Crystal & Space group & Functional & Refractive index \\
\hline
orthorhombic AcNd2Fe3O9 & Cmcm & ML-HSE06, of the electrons alone, at long wavelengths & 2.27 \\